compound & space group & theory & formation energy from the elements [eV/atom] \\
\hline
Ti11W5 & Pm & ML-r2SCAN & 0.02 \\
Ir$_{2}$Nb$_{5}$V & P$\bar{4}$m2 & ML-r2SCAN & -0.47 \\
SrPbI2F2 & P1 & ML-HSE06 & -2.31 \\
TiNb2Sb & P42/mmc & ML-r2SCAN & -0.32 \\